Estimates, from a fitted model

# ML-estimated average volume per atom [Å³]; ML-estimated bulk modulus [GPa]; ML-estimated coefficient of linear thermal expansion [10⁻⁶/K]; ML-estimated coefficient of thermal conductivity [W m⁻¹ K⁻¹]; ML-estimated characteristic Debye temperature [K]
RbCuS5 24, 18.6, 25, 1.11, 212
Ca5Dy8Mg4O21 12.8, 135, 11, 2.08, 473
HgAsS3 23, 25.6, 17, 0.88, 175
P-1 K2B12S8I12O17 23, 14.6, 24, 1.99, 182
Sc3C4N 11.0, 175, 9, 21.3, 749
Ag0.2K0.8CoO2.06 14.5, 63, 16, 3.51, 323
Sc2MoO6 11.6, 168, 7.3, 5.8, 552
Al2Mo3TeO12 15.2, 42.9, 10, 2.83, 350
B4CBr6O 26, 10.1, 26, 2.55, 153
RbW2BO8 14.1, 72, 10, 2.22, 315
Ho2CdAu4O10 13.1, 139, 9, 2.19, 297
selenium tetrafluoride (SeF4) 15.7, 10.8, 36, 1.28, 184
K2P2C2O13NH7 11.3, 24.6, 29, 0.93, 351
Rb2CuF4 17.2, 35.2, 23, 1.46, 251
Nb5CSn3 17.6, 162, 9, 7.9, 323
Rb6Ho21Te34Cl 35, 30.9, 16, 0.96, 165